Estimates for ideal, clean interfaces

Formula & Theory & Remark & W_sep [J/m^2] \\
\hline
MoP2(010)/ScTaO4(010) & ML-r2SCAN+rVV10 & this method failed a lab check: work of separation & 0.49 \\
rhombohedral Ga2O3(01-12)/Cr2O3(01-12) & ML-r2SCAN+rVV10 & - & 3.58 \\
LaOS(110)/hexagonal CdSe(10-10) & ML-r2SCAN+rVV10 & - & 0.72 \\
La2Zr2O7(110)/CdZnTe2(100) [zincblende (110)] & ML-r2SCAN+rVV10 & - & 0.48 \\
F-43m CdSe(110) on Fm-3m SrO(100) & ML-r2SCAN+rVV10 & - & 0.51 \\
Zr2Si(001)/CrSi2(10-10) & ML-r2SCAN+rVV10 & this method failed a lab check: work of separation & 4.25 \\
Pnnm PtO2(010) on Fm-3m ZrO2(110) & ML-r2SCAN+rVV10 & - & 1.04 \\
Fe(110) on VSi2(11−21) (C40 structure) & ML-r2SCAN+rVV10 & this method has passed no lab check, and failed one on pairs that react & 4.28 \\
CoPt(001)/Pd4S(100) & ML-r2SCAN+rVV10 & - & 3.75 \\
AgMg(110) bonded to ZrO2(110) (polar orthorhombic hafnia structure) & ML-r2SCAN+rVV10 & this method failed a lab check: a work of adhesion's change between two substrates & 1.28 \\
P3112 V6C5(0001) on R-3 ZnGeO3(0001) & ML-r2SCAN+rVV10 & this method failed a lab check: work of separation & 1.27 \\
MnSb(10-11)/Ti2AlC(0001) & ML-r2SCAN+rVV10 & - & 3.45 \\
Ru(0001)/KNdTe2(0001) & ML-r2SCAN+rVV10 & this method failed a lab check: work of separation & 0.5 \\
Pt(111)/Cu2SnS3(010) & ML-r2SCAN+rVV10 & this method failed a lab check: work of separation & 2.21 \\
RuB2(110)/ZnGa2S4(100) & ML-r2SCAN+rVV10 & this method failed a lab check: work of separation & 1.09 \\
P6/mmm LaZn5(10-10) on Cmcm TaB(010) & ML-r2SCAN+rVV10 & - & 3.85 \\
NiSi2(110)/Ni2Si(100) & ML-r2SCAN+rVV10 & - & 3.08 \\
SrPd2(111)/MgB9N(0001) & ML-r2SCAN+rVV10 & this method failed a lab check: work of separation & 2.42 \\
Nb3Au(100)/BeSe(100) & ML-r2SCAN+rVV10 & this method failed a lab check: work of separation & 2.42 \\
Sn(100)/Ti(10-11) & ML-r2SCAN+rVV10 & - & 2.96 \\
IrO2(110)/PdCu3(100) & ML-r2SCAN+rVV10 & - & 2.54 \\
TiSe2(0001)/cubic CuI(110) & ML-r2SCAN+rVV10 & this method failed a lab check: work of separation & 0.2 \\
Pb(100)/WB2(0001) & ML-r2SCAN+rVV10 & - & 2.47 \\
HfTe2(0001)/AlInN2(110) [wurtzite (10-10)] & ML-r2SCAN+rVV10 & this method failed a lab check: work of separation & 0.54 \\
HfSi(110)/SrNbO3(101) & ML-r2SCAN+rVV10 & - & 1.88 \\
Ta2GaC(0001)/TaSi2(0001) & ML-r2SCAN+rVV10 & - & 5.17 \\
Tm(10-11)/Al(100) & ML-r2SCAN+rVV10 & - & 2.67 \\
ZrSiSe(001)/KSmS2(10-14) & ML-r2SCAN+rVV10 & this method failed a lab check: work of separation & 0.31 \\
Ca2Sn(100)/TcP3(100) & ML-r2SCAN+rVV10 & - & 1.3 \\
SrHg(100)/Nb3Si2(100) & ML-r2SCAN+rVV10 & - & 2.07 \\
GaF3(01-12)/Sr3GeO(010) & ML-r2SCAN+rVV10 & - & 2.32 \\
PtTe(0001)/HfTe2(0001) & ML-r2SCAN+rVV10 & - & 0.44 \\